Task: estimate the ML-r²SCAN result for a (100)-oriented triclinic HfInS5Sc surface (P-1).
Answer: IP 6.55 eV